Surrogate-model predictions

| Crystal | Space group | Case | Theory | Result |
|---|---|---|---|---|
| 4H-SiC | - | Li$_\text{i}$–S$_\text{Si}$ pair | ML-HSE06 | E$_b$ (positive = bound) for (S$_\text{Si}$–Li$_\text{i}$) (q = -1) formed from S$_\text{Si}$ (q = 0) + Li$_\text{i}$ (q = -1) 1.35 eV |
| β-Si$_3$N$_4$ | - | Sn$_\text{Si}$–Si$_\text{N}$ pair | estimated HSE06 | E$_b$ (positive = bound) for neutral defects 1.7 eV |
| m-HfO$_2$ | - | Ti$_\text{Hf}$–As$_\text{O}$ pair | ML-HSE06 | E$_b$ (positive = bound) for (As$_\text{O}$–Ti$_\text{Hf}$) (q = -3) formed from As$_\text{O}$ (q = -1) + Ti$_\text{Hf}$ (q = -2) -0.13 eV |
| 2H-WSe2 | P63/mmc | Mo on W's site next to interstitial Cu | estimated HSE06 | E$_b$ (positive = bound) for (Mo$_\text{W}$–Cu$_\text{i}$) (q = +1) formed from Mo$_\text{W}$ (q = 0) + Cu$_\text{i}$ (q = +1) -0.03 eV |
| HfZrO4 | Pc | Ge on Hf's site next to Ti on Hf's site, an ordered alloy | ML-estimated HSE06 | E$_b$ (positive = bound) for (Ge$_\text{Hf}$–Ti$_\text{Hf}$) (q = 0) formed from Ge$_\text{Hf}$ (q = 0) + Ti$_\text{Hf}$ (q = 0) 0.23 eV |
| monoclinic Ga$_2$O$_3$ | - | O$_\text{i}$–Li$_\text{Ga}$ pair | estimated HSE06 | E$_b$ (positive = bound) for (Li$_\text{Ga}$–O$_\text{i}$) (q = -1) formed from Li$_\text{Ga}$ (q = -1) + O$_\text{i}$ (q = 0) 1.59 eV |
| hexagonal La$_2$O$_3$ | - | V$_\text{O}$–Te$_\text{O}$ pair | ML-estimated HSE06 | E$_b$ (positive = bound) for (Te$_\text{O}$–V$_\text{O}$) (q = +6) formed from Te$_\text{O}$ (q = +4) + V$_\text{O}$ (q = +2) -0.16 eV |
| α-Al$_2$O$_3$ | - | Na$_\text{i}$–C$_\text{Al}$ pair | surrogate HSE06 | E$_b$ (positive = bound) for (C$_\text{Al}$–Na$_\text{i}$) (q = +2) formed from C$_\text{Al}$ (q = +1) + Na$_\text{i}$ (q = +1) 0.46 eV |
| cubic GaP | - | P$_\text{Ga}$–Ca$_\text{Ga}$ pair | surrogate HSE06 | E$_b$ (positive = bound) for Fermi level in the middle of the gap 0.94 eV |
| zinc-blende Si$_{0.5}$Ge$_{0.5}$ | - | Ca$_\text{Ge}$–As$_\text{Si}$ pair, an ordered alloy | ML-estimated HSE06 | E$_b$ (positive = bound) for (As$_\text{Si}$–Ca$_\text{Ge}$) (q = +1) formed from As$_\text{Si}$ (q = +1) + Ca$_\text{Ge}$ (q = 0) 0.83 eV |
| diamond cubic Si | Fd-3m | Bi on Si's site next to interstitial Co | estimated HSE06 | E$_b$ (positive = bound) for Fermi level at the valence band maximum -0.42 eV |
| zinc-blende GaAs | F-43m | Se$_\text{As}$–Al$_\text{Ga}$ pair | ML-estimated HSE06 | E$_b$ (positive = bound) for (Al$_\text{Ga}$–Se$_\text{As}$) (q = +1) formed from Al$_\text{Ga}$ (q = 0) + Se$_\text{As}$ (q = +1) 0.03 eV |